ZrNb₂N₃ [P3̄m1], paired Nb-on-Zr and Zr-on-Nb antisites, charge: 0 by ML-r2SCAN meta-GGA → formation energy of a pair of neighbouring anti-site defects -0.1 eV
a-La₀.₅Ti₀.₅O₁.₀₇N₀.₄₆ deposited on GaN by ML-r2SCAN with hybrid band edges (remark: a learned potential made the glass; this method failed a lab check) → conduction band offset E_c(La₀.₅Ti₀.₅O₁.₀₇N₀.₄₆) − E_c(GaN) 0.9 eV
scandium phosphate [P2/c], P_Sc defect by ML-HSE06 hybrid DFT (remark: further charges may be stable) → (+/0) charge transition level above the VBM 2.2 eV
interface between Co(0001) and rock salt-structured TiN(001) by ML-r2SCAN+rVV10 (remark: this method failed a lab check) → ideal work of separation 2.5 J/m2
amorphous Ta48Nb40Si12 oxide by ML-r2SCAN+rVV10 (remark: a learned potential made the glass) → mass density ρ_m 5.5 g/cm^3
C9H20FO3SbV [P-1] by ML-r2SCAN+rVV10 → predicted band-gap energy 2.4 eV
Mo₃In₆Nb₂ [C2/m] by ML-r2SCAN meta-GGA → E_f 0.0 eV atom⁻¹
AuPdCuBr₈ [P1̄] by ML-r2SCAN+rVV10 → conduction-band effective mass 1.4 m0